Rough figures, taken from calculations and perturbed at random

With approximate HSE06, we obtain for mobile interstitial P [-1] in zircon, ZrSiO4 a migration barrier (along [0 0 1]) of 0.94 eV.